# Machine-learning estimates for possibly hypothetical materials

Crystal  Symmetry  System  Functional  Remark  Result
cubic KScSe$_{2}$  Fd-3m, No. 227  -  ML-r2SCAN+rVV10  -  formation energy from the elements -1.85 eV/atom
Zn4Cd4P2Se6IBr3  P-1  -  ML-r2SCAN+rVV10  -  hole effective mass 1.25 m₀
amorphous Hf40La31Te25Ge4 oxide  -  -  ML-r2SCAN with HSE06's shift  a learned potential made the glass; this method failed a lab check  predicted optical band gap E$_{g}$ from the Tauc plot 4.09 eV
glassy Sn–Mg–O (24.5 at.% Sn, 13.2 at.% Mg and 62.3 at.% O)  -  -  ML-r2SCAN meta-GGA  a learned potential made the glass  static relative permittivity ε$_{r}$ 13.5
orthorhombic Rb$_{2}$AgAsS$_{4}$  Fddd, No. 70  temp. 300 K  ML-r2SCAN meta-GGA  -  κ$_{lat}$ without phonon-isotope scattering 0.37 W/m-K
SiSeS  Cmmm  Cl on S's site  ML-r2SCAN+rVV10 with HSE06 band edges  further charges may be stable  (0/-) charge transition level above the VBM 2.14 eV
glassy WSbSe (atomic ratio W:Sb:Se = 30:7:63)  -  -  ML-r2SCAN meta-GGA  a learned potential made the glass  static relative permittivity ε$_{r}$ 14.5
1L SnSe supported on PtTe  -  -  ML-r2SCAN+rVV10 with HSE06 band edges  this method failed a lab check  electron injection barrier 1.23 eV